Estimated by a model fitted to DFT

bixbyite Sc2O3, nearest-neighbor pair of a Cu interstitial and Li on the Sc site by ML-predicted HSE06 => complex binding energy, Li_Sc(0) + Cu_i(+2) → Li_Sc–Cu_i(+2) 1.28 eV
SiC (P63mc), Ni migration by the vacancy mechanism, 4H, on Si's site, paired with a vacancy of Si, charge +2 by ML-r2SCAN => migration barrier 4.96 eV
α-quartz SiO2, F on O's site next to interstitial Cr by ML-predicted HSE06 => complex binding energy, F_O(+1) + Cr_i(0) → F_O–Cr_i(+1) 1.64 eV
rock-salt MgO, S on O's site next to a vacancy of O by estimated HSE06 (remark: shallow levels aren't counted) => +2/+1 thermodynamic level (from VBM) 2.89 eV
zincite (ZnO), Zr occupying one Zn site in the first coordination shell of Ag substituting for Zn by ML-predicted HSE06 => Fermi-level-dependent binding energy at the valence band's top -0.02 eV
In0.5Ga0.5As, with In and Ga in alternate (001) planes (the real alloy is mostly random), Zr occupying one Ga site directly beside the Sn_In substitutional defect by surrogate HSE06 => binding energy (positive if they attract) (Sn_In(+1) + Zr_Ga(+1) → Sn_In–Zr_Ga(+2)) -0.25 eV
cubic diamond (C), interstitial N atom immediately neighbouring Mg occupying one C site by ML-predicted HSE06 => defect-pair binding energy for Mg_C(0) + N_i(+1) → Mg_C–N_i(+1) 4.59 eV
HfSiO4 (I41/amd), La_Hf-V_Hf pair by ML-HSE06 (remark: shallow levels aren't counted) => -1/-3 level relative to the VBM 2.02 eV
silicon, nearest-neighbor pair of a Cl atom at an interstitial site and Ge at a Si site by ML-HSE06 => binding energy (positive if they attract) (between neutral defects) -0.05 eV
bixbyite In2O3, S on the O site paired with Zn replacing an In atom by ML-estimated HSE06 => energy lowering upon pairing, S_O(+2) + Zn_In(-1) → S_O–Zn_In(+1) 1.71 eV
YOF (R-3m), Hf atom at an interstitial site with charge +4, rhombohedral by ML-predicted HSE06 => migration enthalpy 2.13 eV
quartz-type GeO2, substitutional Nb on the Ge sublattice next to Sr substituting for Ge by ML-predicted HSE06 (remark: shallow levels aren't counted) => energy of the +2/+1 transition above the valence band top 0.53 eV
wurtzite AlN (P63mc), single Fe atom replacing Al and the Co_i defect on neighbouring sites by ML-estimated HSE06 => pair binding energy (Fe_Al(-1) + Co_i(-1) → Fe_Al–Co_i(-2)) 0.6 eV
HfO2 (Pca21), Cu on Hf's site next to interstitial Co by ML-estimated HSE06 (remark: shallow levels aren't counted) => ε(+2/+1) referenced to the valence band edge 1.31 eV
zinc-blende ZnS (F-43m), one Mn atom in an interstitial position with the In-on-Zn substitution as its nearest neighbour by ML-estimated HSE06 (remark: shallow levels aren't counted) => transition level above valence band (+2/+1) 2.11 eV
InGaZnO4 (P2/m), nearest-neighbor pair of a Mn_In substitution and K replacing a Ga atom, an ordered alloy by surrogate HSE06 => binding energy (positive if they attract) (K_Ga(0) + Mn_In(+1) → K_Ga–Mn_In(+1)) 0.67 eV